Calculated results with some random noise added

[approximate HSE06] silicon, Si interstitial paired with Bi on the Si sublattice at nearest-neighbour distance: binding energy with the Fermi level at the valence band's top = -0.75 eV
[approximate HSE06] bulk hexagonal BN, C on the N site paired with a vacancy on the N site (remark: C_N–v_N(0) has rearranged away from the named sites): E_B (neutral) = 3.07 eV
[approximate HSE06] 4H-SiC, Cl_C-Mg_Si complex: binding energy (positive if they attract) (Cl_C(+1) + Mg_Si(-2) → Cl_C–Mg_Si(-1)) = 2.38 eV
[approximate HSE06] β-Si3N4, Ge on Si's site next to P on Si's site: binding energy (positive if they attract) (Ge_Si(0) + P_Si(-1) → Ge_Si–P_Si(-1)) = 0.43 eV
[approximate HSE06] wurtzite GaN [P63mc], Mn substituting for Ga next to a N interstitial: energy of the +2/+1 transition above the valence band top = 0.72 eV
[approximate HSE06] monoclinic ZrO2, F on O's site next to N on O's site: binding energy for F_O(0) + N_O(-1) → F_O–N_O(-1) = 0.31 eV
[approximate HSE06] α-quartz SiO2 [P3221], C atom occupying an O site paired with N in place of one O atom (remark: C_O–N_O(-1) has rearranged away from the named sites; C_O–N_O(-1) may not be converged): energy lowering upon pairing, C_O(0) + N_O(-1) → C_O–N_O(-1) = 1.36 eV
[approximate HSE06] cuprite (Cu2O), Zn occupying one Cu site as a nearest neighbour of the Zn_Cu substitutional defect: transition level above valence band (+1/0) = 0.79 eV
[approximate HSE06] HfO2 [Pca21], O vacancy paired with the O vacancy: transition level above valence band (+2/+1) = 4.23 eV
[approximate HSE06] HfZrO4 [Pc], W occupying one Hf site and the Sr_Hf substitutional defect side by side, an ordered alloy (remark: some electrons of Sr_Hf–W_Hf(-5) may be the host's own; Sr_Hf–W_Hf(-5) may not be converged): -3/-5 thermodynamic level (from VBM) = 5.26 eV
[approximate HSE06] α-Al2O3, F on O's site next to interstitial H (remark: a lower state of F_O–H_i(+3) may be missing): binding energy (positive if they attract) (F_O(+1) + H_i(+1) + h⁺ → F_O–H_i(+3)) = -0.34 eV
[approximate HSE06] hafnon (HfSiO4), N at a site normally held by O as a nearest neighbour of Y on the Hf sublattice: location of ε(0/-1) above the valence band edge = 2.36 eV
[approximate HSE06] cubic BAs [F-43m], As substituting for B adjacent to an empty B lattice site: transition level for 0/-1 relative to the VBM = 0.86 eV
[approximate r2SCAN] Ag, Mg_Ag-V_Ag pair, fcc: rate-limiting migration barrier (in all three dimensions) = 0.16 eV
[approximate HSE06] cubic InP [F-43m], O_P substitution paired with a V_P vacancy (remark: the host may rearrange around O_P–v_P(+2); at or just beyond a band edge in HSE06): +4/+2 ionization level above the VBM = 0.14 eV
[approximate HSE06] germanium, H_i defect in the first coordination shell of one H atom in an interstitial position: binding energy, neutral complex from neutral partners = 2.23 eV
[approximate HSE06] 2H-WSe2, complex of substitutional N on the Se sublattice and Ta on the W site: binding energy with the Fermi level at the valence band's top = 0.08 eV
[approximate r2SCAN] TiC [Fm-3m], vacancy-mediated Mn_Ti (V_Ti partner), rock-salt (remark: The search reached its limit of time before it had tried every likely hop, so a lower path is likelier than usual; The C atoms round a vacancy of Ti can bond to each other in many ways, of which a search meets only some): migration energy (in all three dimensions) = 6.62 eV
[approximate HSE06] 2H-MoS2, first-neighbour pair formed by the Ti_Mo substitutional defect and one F atom in place of a host S atom: fixed-charge binding energy for F_S(+1) + Ti_Mo(-1) → F_S–Ti_Mo(0) = 1.05 eV
[approximate HSE06] rhombohedral LaAlO3 [R-3c], N substituting for O paired with a vacant O site at nearest-neighbour distance (remark: N_O–v_O(+6) may not be converged): binding energy of the complex formed via N_O(+4) + v_O(+2) → N_O–v_O(+6) = -0.89 eV
[approximate r2SCAN] La2O3 [P-3m1], interstitial Pd diffusion, hexagonal, charge +2: migration energy (within the (0 0 1) plane) = 1.02 eV
[approximate HSE06] AlAs [F-43m], migration of interstitial gold, zinc-blende, charge -1: activation energy for migration (in all three dimensions) = 0.83 eV
[approximate r2SCAN] BeO, Cd on Be moving with a neighbouring V_Be with charge -2, wurtzite: energy barrier for diffusion (excluding formation) (within the (0 0 1) plane) = 1.92 eV
[approximate HSE06] wurtzite AlN [P63mc], single Si atom replacing Al and the Sc-on-Al substitution on neighbouring sites: pair binding energy (Sc_Al(0) + Si_Al(-1) → Sc_Al–Si_Al(-1)) = 0.37 eV